Predictions of a model fitted to DFT

Task: estimate the ML-RPBE result for YSc₂S₃(111) [Fmmm, no. 69].
Answer: ΔE_OH* (RPBE) -1.84 eV

Task: estimate the ML-r2SCAN result for In₂SiTe(110) [I-42d, no. 122].
Answer: ΔE_H* (r2SCAN) -0.12 eV

Task: estimate the ML model of the study of adsorption in HSE06 (starting from r²SCAN's structures) result for TiTaAl₆(211) [P4/mmm, no. 123].
Answer: HSE06 adsorption energy of H -0.79 eV

Task: estimate the ML model of the study of adsorption in HSE06+D4 (starting from r²SCAN+rVV10's structures) result for ordered In₀.₅Ga₀.₅Se₀.₅S₀.₅(0001) [P-3m1, no. 164].
Answer: CO adsorption energy (HSE06+D4) -0.03 eV

Q: What does ML-RPBE give for LuPtSn(111) [F-43m, no. 216]?
A: The ΔE_CH₃* (RPBE) is 0.48 eV.

Task: estimate the ML-RPBE result for the (111) surface of Y24Si7C [Pm].
Answer: energy of nitrogen adsorption with the revised Perdew–Burke–Ernzerhof (RPBE) functional -2.79 eV

Q: What does an ML model of the study of adsorption in HSE06 (starting from r²SCAN+rVV10's structures) give for AgAl₂P₂(001) [P2₁/m, no. 11]?
A: The energy of adsorption of CO from the Heyd–Scuseria–Ernzerhof (HSE06) functional is -0.33 eV.

Task: estimate the ML-r2SCAN result for Au₅GaAl(001) [Imma, no. 74].
Answer: ΔE_F* (r2SCAN) -0.66 eV

Q: What does ML-RPBE give for the (110) surface of AlIn2Cu8IrRh3 [I4/mmm]?
A: The energy of oxygen adsorption with the revised Perdew–Burke–Ernzerhof (RPBE) functional is 0.46 eV.

Q: What does an ML model of the study of adsorption in HSE06+D4 (starting from r²SCAN's structures) give for the (14-50) surface of Y3Ni4 [R-3]?
A: The E_ads(O) from HSE06+D4 is -2.48 eV.

Task: estimate the ML-r2SCAN result for HfZr₂N₃(103) [Immm, no. 71].
Answer: energy of adsorption of CO (r²SCAN meta-GGA) -1.18 eV

Task: estimate the ML model of the study of adsorption in HSE06 (starting from r²SCAN's structures) result for the (110) surface of Al2Be2Ga [I4/mmm].
Answer: HSE06 adsorption energy of O -1.56 eV

Task: estimate the ML-r2SCAN result for ordered HoAl₁.₅Ga₀.₅CoC(10-1) [P2₁/m, no. 11].
Answer: ΔE_H* (r2SCAN) -0.77 eV

Task: estimate the ML-r2SCAN result for RbNd(SO₄)₂(22-1) [P-1, no. 2].
Answer: energy of adsorption of OOH (r²SCAN meta-GGA) 4.44 eV

Task: estimate the ML model of the study of adsorption in HSE06 (starting from r²SCAN's structures) result for the (0001) surface of Li3GdAs2 [P-3m1].
Answer: energy of adsorption of CO from the Heyd–Scuseria–Ernzerhof (HSE06) functional -0.35 eV

Task: estimate the ML-BEEF-vdW, on RPBE's structures result for Ta₂VRh(110) [Fm-3m, no. 225].
Answer: ΔE_ads of N* (DFT, BEEF-vdW) -2.40 eV

Q: What does ML-RPBE give for Ti₂FePd(101) [P4/mmm, no. 123]?
A: The energy of oxygen adsorption with the revised Perdew–Burke–Ernzerhof (RPBE) functional is -2.43 eV.

Task: estimate the ML-RPBE result for Ni₂Th₁₃O₂₄(102) [P4/mmm, no. 123].
Answer: ΔE_OH* (RPBE) -1.61 eV

Task: estimate the ML-RPBE result for Ni₃Ge(11-20) [P6₃/mmc, no. 194].
Answer: energy of hydrogen adsorption with the revised Perdew–Burke–Ernzerhof (RPBE) functional -0.55 eV

Task: estimate the ML-RPBE result for Ag₄O₇(110) [P-1, no. 2].
Answer: energy of hydrogen adsorption with the revised Perdew–Burke–Ernzerhof (RPBE) functional -1.82 eV

Task: estimate the ML-RPBE result for ordered In₀.₂Al₀.₈Sb(031) [Imm2, no. 44].
Answer: energy of chlorine adsorption with the revised Perdew–Burke–Ernzerhof (RPBE) functional -0.79 eV

Task: estimate the ML model of the study of adsorption in HSE06+D4 (starting from r²SCAN's structures) result for the (010) surface of Th3As5S [C2/m].
Answer: CO adsorption energy (HSE06+D4) -0.95 eV

Q: What does an ML model of the study of adsorption in HSE06 (starting from r²SCAN+rVV10's structures) give for CrNb₂O₆(100) [C2/c, no. 15]?
A: The energy of adsorption of CO from the Heyd–Scuseria–Ernzerhof (HSE06) functional is -0.45 eV.

Q: What does ML-RPBE give for Y₃Cd₂Nb₄Ge₂(0001) [P-3m1, no. 164]?
A: The energy of oxygen adsorption with the revised Perdew–Burke–Ernzerhof (RPBE) functional is -1.35 eV.